The numbers that follow are not calculations or measurements: all are machine-learned estimates of what the specified method would give. Some random noise has been added.

With the surrogate HSE06 functional, the defect-pair binding energy for the nearest-neighbour configuration of the Mn_i defect and substitutional B on the Ge site in rutile GeO2 (remark: all defects neutral) works out to 5.60 eV.
With exchange and correlation described by surrogate HSE06, the pairwise binding energy for substitutional Ge on the Zn site as a nearest neighbour of an extra Ti atom between lattice sites in ZnS (remark: all defects neutral) is 2.3 eV.
According to surrogate r2SCAN, the interface segregation energy (lowest-energy interface site minus semiconductor bulk site) for the VGe2/Si(001) interface with substitutional Ga on the Si site (remark: an idealized interface) equals -1.11 eV.
Entry for Mg on a host lattice site with Ni at an interstitial site as its nearest neighbour in germanium: surrogate HSE06 binding energy (cost of moving the two defects far apart, all species neutral) = 1.60 eV.
Result for one Sb atom in place of a host Si atom at the interface of Si(001) with an overlayer of ZrMo2 (remark: an idealized interface), surrogate r2SCAN level, energy of segregation (dopant at the optimal interface site minus dopant in the semiconductor): -1.15 eV.
